Estimates for ideal, clean interfaces

Formula; Method; Remark; W_sep [J/m²]
TmOI(001)/NbRuSb(100) interface; ML-estimated r2SCAN+rVV10; -; 0.75
RhSi(111)/PtSe2(0001) interface; ML-estimated r2SCAN+rVV10; -; 1.79
KErS2(0001)/Sm2O2S(0001) interface; ML-estimated r2SCAN+rVV10; -; 0.26
CoPt(100)/Ni2Si(100) interface; ML-estimated r2SCAN+rVV10; -; 4.59
W2B(211)/LaOBr(001) interface; ML-estimated r2SCAN+rVV10; this method failed a lab check: work of separation; 0.51
Ti2GaC(0001)/CaZrO3(100) interface; ML-estimated r2SCAN+rVV10; this method failed a lab check: work of separation; 2.56
Pm-3m ScPt3(111) on P63/mmc Ta3AlC2(0001); ML-estimated r2SCAN+rVV10; -; 4.94
P63/mmc Ti(10-11) on Cmcm Ta3N5(110); ML-estimated r2SCAN+rVV10; this method failed a lab check: work of separation; 4.08
LaH2(111)/ScAl3C3(0001) interface; ML-estimated r2SCAN+rVV10; this method failed a lab check: work of separation; 1.46
Fm-3m YP(100) on Pm-3m ScPt3(111); ML-estimated r2SCAN+rVV10; -; 2.29
α-silicon nitride-structured Si3N4(0001) covered by Co(0001); ML-estimated r2SCAN+rVV10; this method failed its lab check; 2.67
LaS(100)/Sr2Nb5O9(001) interface; ML-estimated r2SCAN+rVV10; -; 2.14
Fddd TiGe2(111) on Pm-3m Ti3AlC(110); ML-estimated r2SCAN+rVV10; -; 4.12
YCu5(10-10)/RbF(100) interface; ML-estimated r2SCAN+rVV10; this method failed a lab check: work of separation; 0.67
CaF2(110)/B6As(10-11) interface; ML-estimated r2SCAN+rVV10; -; 0.36
Au(111)/Li2ZrF6(10-11) interface; ML-estimated r2SCAN+rVV10; this method failed a lab check: work of separation; 0.26